At the ML-r2SCAN meta-GGA level, Rb4As2O5 in Cm shows a r2SCAN gap without SOC of 3.62 eV.

At the ML-r2SCAN meta-GGA level, C7H5Br2NO in P212121 shows a r2SCAN gap without SOC of 3.54 eV.

At the ML-r2SCAN meta-GGA level, La2SiO4Br2 in P-1 shows a r2SCAN gap without SOC of 4.57 eV.

According to ML-r2SCAN meta-GGA, MgAl2P2 in P63/mmc has a r2SCAN gap without SOC of 0.41 eV.

At the ML-r2SCAN meta-GGA level, K3La3CePo8 in R-3m shows a r2SCAN gap without SOC of 0.78 eV.

At the ML-r2SCAN meta-GGA level, Sn2CaTe3 in I41md shows a r2SCAN gap without SOC of 0.56 eV.

At the ML-r2SCAN meta-GGA level, Li2(NiH3)2B12H12 in P-3m1 shows a r2SCAN gap without SOC of 2.35 eV.

According to ML-r2SCAN meta-GGA, SbOBr3 in C2/m has a r2SCAN gap without SOC of 1.72 eV.

According to ML-r2SCAN meta-GGA, RbNaCd3O4 in Cm has a r2SCAN gap without SOC of 0.89 eV.

At the ML-r2SCAN meta-GGA level, CH7N7Ga4 in Pc shows a r2SCAN gap without SOC of 3.21 eV.

At the ML-r2SCAN meta-GGA level, B5H2Cl2N4 in P212121 shows a r2SCAN gap without SOC of 4.54 eV.

At the ML-r2SCAN meta-GGA level, CsNaHgS2 in Cmme shows a r2SCAN gap without SOC of 2.87 eV.

At the ML-r2SCAN meta-GGA level, BaRa2MgUSO10 in Pm shows a r2SCAN gap without SOC of 2.07 eV.

According to ML-r2SCAN meta-GGA, K5MgCdSnCl12 in Cc has a r2SCAN gap without SOC of 0.68 eV.

According to ML-r2SCAN meta-GGA, K2VSeS2 in C2/m has a r2SCAN gap without SOC of 0.88 eV.

At the ML-r2SCAN meta-GGA level, NdZrMnB3O10 in R3m (remark: 4f levels left out) shows a r2SCAN gap without SOC of 2.12 eV.

At the ML-r2SCAN meta-GGA level, CsKNa8I5Cl5 in Immm shows a r2SCAN gap without SOC of 4.42 eV.

At the ML-r2SCAN meta-GGA level, ScBiTe3 in Ama2 shows a r2SCAN gap without SOC of 1.02 eV.

At the ML-r2SCAN meta-GGA level, RuPbS6Cl16 in P-1 shows a r2SCAN gap without SOC of 1.48 eV.

According to ML-r2SCAN meta-GGA, Ti2Tl6SiO15 in P21/c has a r2SCAN gap without SOC of 0.86 eV.

At the ML-r2SCAN meta-GGA level, CsPrZn2Cl8 in R-3 (remark: 4f levels left out) shows a r2SCAN gap without SOC of 4.68 eV.

According to ML-r2SCAN meta-GGA, Sn2O3(OH)2 in C2 has a r2SCAN gap without SOC of 2.64 eV.

According to ML-r2SCAN meta-GGA, Cu2CdTiS4 in P-42m has a r2SCAN gap without SOC of 1.28 eV.

According to ML-r2SCAN meta-GGA, Na16La4Tl3Bi9O32 in P-1 has a r2SCAN gap without SOC of 2.06 eV.

At the ML-r2SCAN meta-GGA level, LuMoO3 in Immm shows a r2SCAN gap without SOC of 1.32 eV.

At the ML-r2SCAN meta-GGA level, O4H4N6S2 in C2/c shows a r2SCAN gap without SOC of 3.75 eV.

At the ML-r2SCAN meta-GGA level, Ca10(AsO4)6S in P-3 shows a r2SCAN gap without SOC of 3.58 eV.

According to ML-r2SCAN meta-GGA, Rb3LiAg2As2 in Pm has a r2SCAN gap without SOC of 1.33 eV.

According to ML-r2SCAN meta-GGA, C2H8BrClN4S2 in C2/c has a r2SCAN gap without SOC of 3.23 eV.

According to ML-r2SCAN meta-GGA, NiSn2Ge2O7 in R32 has a r2SCAN gap without SOC of 2.30 eV.

According to ML-r2SCAN meta-GGA, NdMg3P3 in R-3 (remark: 4f levels left out) has a r2SCAN gap without SOC of 1.41 eV.

According to ML-r2SCAN meta-GGA, Cs2TlBiBr6 in Fm-3m has a r2SCAN gap without SOC of 1.81 eV.